Learned estimates of DFT results for real and hypothetical materials

[ML-r2SCAN] Sr-Mg-Sn compound SrMg3Sn [Imma]: lightness (L*) = 83
[ML-r2SCAN] CsPd15BS2 [P1]: lightness (L*) = 78
[ML-r²SCAN+rVV10] InSn2Sb (indium tin antimonide) [Pmmn]: lightness (L*) = 91
[ML-r2SCAN] Zr-Ta compound ZrTa3 [Pmmn]: lightness (L*) = 76
[ML-r²SCAN+rVV10] Ga-Bi compound GaBi4 [I4_1/a]: lightness (L*) = 89
[ML-r2SCAN] RuAu6Sn [P4/mmm]: lightness (L*) = 81
[ML-r2SCAN] Sc-V-Ga-Fe compound Sc4V5Ga5Fe4 [I4/mmm]: lightness (L*) = 78
[ML-r2SCAN] Co-Au-In compound Co9Au2In [P4/mmm]: lightness (L*) = 83
[ML-r2SCAN] Sr-Ru-Pd compound Sr6Ru5Pd [Immm]: lightness (L*) = 76
[ML-r2SCAN] Ag-Pt compound AgPt [P2_1/m]: lightness (L*) = 82
[ML-r2SCAN] Ti-Pd-Zn-Sn compound TiPd4Zn2Sn [P4/mmm]: lightness (L*) = 78
[ML-r2SCAN] Ti3PIr2 [P-3m1]: lightness (L*) = 78
[ML-r2SCAN] TaNbPdV [Pmmm]: lightness (L*) = 81
[ML-r2SCAN] Mg4Zn2RhSi (magnesium zinc rhodium silicide) [I4/m]: lightness (L*) = 83
[ML-r2SCAN] BaNb2Sb2 (barium niobium antimonide) [I4/mmm]: lightness (L*) = 71
[ML-r2SCAN] Ca2Zn12Ge7 [P-6]: lightness (L*) = 82